Estimates, from a fitted model

For each compound: ML-estimated highest optical phonon frequency [meV]; ML-estimated Young's modulus [GPa]; ML-estimated bulk modulus B [GPa]; ML-estimated volume per atom [Å³]
CrCl2O2: 129 16.0 10.7 21
Sr4TeS3: 27.1 75 49.5 29
scandium sesquiselenide: 35.2 82 56 24
FeSi34O4: 75.4 146 100 18.0
K3Co2GeH3O7: 252 48.4 43.9 13.5
TaTi0.7C0.3: 80.5 221 185 15.8
ruthenium(VI) oxide: 100 150 87 11.7
Te2Pd3O8: 90.8 110 95 12.8
Cs2SeO2Br4: 93.0 11.8 9.1 32
Sr2MgSi2MoO10: 133 126 89 13.0
NbPO4: 140 113 60 12.7
Hg2SnS4: 44.6 42.0 38.3 24
TmFe2Te3PS4: 62.2 48.2 36.5 24
Ba2NI: 42.7 43.7 36.0 32
La2Li0.64Cu0.36O4: 81.0 150 120 13.3
Zr3MnO: 55.0 184 144 16.7